Surrogate-model predictions

Formula & Symmetry & Case & Theory & Remark & Result \\
\hline
4H-SiC & - & complex of Ge replacing a Si atom and Zn on the C site & surrogate HSE06 & - & binding energy (positive if they attract) (Ge_Si(0) + Zn_C(-2) → Ge_Si–Zn_C(-2)) -0.05 eV \\
corundum (Al2O3) & - & Br_O-N_O pair & surrogate HSE06 & - & charge-conserving binding energy for Br_O(+1) + N_O(+1) → Br_O–N_O(+2) 0.32 eV \\
C & - & Ti_C with a neighbouring V_C carrying total charge -1, diamond-cubic & ML-r2SCAN & - & long-range migration barrier 7.84 eV \\
HfZrO4 & Pc & nearest-neighbor pair of a Se atom occupying an O site and As in place of one Hf atom, an ordered alloy & ML-predicted HSE06 & shallow levels aren't counted & transition level above valence band (+7/+5) 0.48 eV \\
bulk hexagonal BN & - & In_B-V_N complex & ML-estimated HSE06 & shallow levels aren't counted & ε(0/-1) measured down from the conduction band edge 1.76 eV \\
HfO2 & Pca21 & nearest-neighbor pair of an O interstitial and a Sn atom occupying a Hf site & ML-HSE06 & - & equilibrium binding energy at the conduction band's bottom 0.24 eV \\
rutile TiO2 & - & Y substituting for Ti paired with Ga occupying one Ti site at nearest-neighbour distance & ML-HSE06 & shallow levels aren't counted & E(0/-2) − E_VBM 0.64 eV \\
rhombohedral LaAlO3 & R-3c & Ti-on-Al substitution as a nearest neighbour of the Mn_i defect & ML-HSE06 & - & pair binding energy (Ti_Al(0) + Mn_i(0) → Ti_Al–Mn_i(0)) 0.44 eV \\
orthorhombic Si2N2O & - & substitutional N on the O site and a vacancy left by a missing N atom on neighbouring sites & ML-predicted HSE06 & shallow levels aren't counted & transition level for -1/-2 relative to the VBM 4.29 eV \\
zinc-blende SiGe & - & Mg on Ge's site next to interstitial H, an ordered alloy & ML-HSE06 & - & binding energy (positive if they attract) (Mg_Ge(0) + H_i(+1) → Mg_Ge–H_i(+1)) 1.05 eV \\
bixbyite Y2O3 & - & H at an interstitial site with the Ag-on-Y substitution as its nearest neighbour & ML-predicted HSE06 & shallow levels aren't counted & transition level above valence band (0/-1) 1.48 eV \\
Si-I & - & Cl_Si substitution next to a Ni_i interstitial & estimated HSE06 & - & pair binding energy (Cl_Si(0) + Ni_i(0) → Cl_Si–Ni_i(0)) 0.58 eV \\
SnO & P4/nmm & Ti interstitial carrying total charge +4, tetragonal & estimated r2SCAN & - & migration enthalpy 1.11 eV \\
monoclinic ZrO2 & P21/c & Y_Zr-Mn_i pair & ML-estimated HSE06 & - & binding energy for all-neutral constituents 3.38 eV \\
wurtzite GaN & P63mc & Y-on-Ga substitution in the first coordination shell of substitutional Na on the Ga site & ML-predicted HSE06 & shallow levels aren't counted & thermodynamic charge transition level (-1/-2) from the valence band 1.15 eV \\
hafnon, HfSiO4 & - & C_O-Nb_Si complex & surrogate HSE06 & - & binding energy (positive if they attract) (C_O(-2) + Nb_Si(0) → C_O–Nb_Si(-2)) 0.78 eV \\
tetragonal SrTiO3 & - & interstitial Zn atoms in charge state +3 & estimated r2SCAN & - & migration energy 1.49 eV \\
bulk 2H-MoS2 & - & nearest-neighbour configuration of a single Cl atom replacing S and an interstitial N atom & ML-HSE06 & shallow levels aren't counted & ε(0/-1) − E_V 1.37 eV \\
hexagonal La2O3 & - & complex of B replacing a La atom and Si on the La site & ML-estimated HSE06 & shallow levels aren't counted & ε(-1/-3) referenced to the valence band edge 4.68 eV \\
ceria (CeO2) & Fm-3m & Be occupying one Ce site as a nearest neighbour of Mg substituting for Ce & ML-predicted HSE06 & - & pair binding energy at total charge +1 1.15 eV \\
2H-WS2 & - & interstitial N beside a Ca_W substitution & ML-HSE06 & - & binding energy (positive if they attract) (Fermi level at mid-gap) 1.33 eV \\
quartz (SiO2) & P3221 & complex of barium in place of one silicon atom and carbon replacing an oxygen atom & estimated HSE06 & - & binding energy of the pair in charge state -1 3.29 eV \\
rock-salt MgO & - & Nb atom at an interstitial site with charge +5 & surrogate HSE06 & - & migration barrier 3.59 eV \\
In2O3 & Ia-3 & Sr hopping via vacancies, bixbyite, on In's site, paired with a vacancy of In, charge -4 & ML-predicted HSE06 & - & long-range migration barrier 2.23 eV \\
AlN & - & Si interstitial carrying total charge +2, wurtzite & ML-r2SCAN & - & diffusion barrier 1.36 eV \\
β-Ga2O3 & - & first-neighbour pair formed by the Be-on-Ga substitution and Ta occupying one Ga site & surrogate HSE06 & shallow levels aren't counted & +2/+1 level, VBM-referenced 0.35 eV \\
ZnS & F-43m & F atom at an interstitial site, q = -1, zinc-blende & surrogate r2SCAN & - & migration energy 1.16 eV \\
germanium & - & V_Ge vacancy next to interstitial Na & surrogate HSE06 & - & binding energy of the complex formed via v_Ge(-4) + Na_i(+1) → v_Ge–Na_i(-3) 1.51 eV \\
wurtzite BeO & - & F incorporated on the O sublattice adjacent to a vanadium interstitial defect & surrogate HSE & shallow levels aren't counted & trap level E$_{t}$ − E$_{v}$ (+/0) 6.38 eV \\
GaAs & - & Ta_int in charge state +1, zinc-blende & ML-estimated r2SCAN & - & activation energy for migration 1.59 eV \\
GaSb & F-43m & 0 state of vacancy-mediated Si_Ga (V_Ga partner), zinc-blende & surrogate HSE06 & - & long-range migration barrier 1.75 eV \\
ZnO & - & Pd atom at an interstitial site, q = +2, wurtzite & ML-predicted r2SCAN & - & migration barrier 0.82 eV \\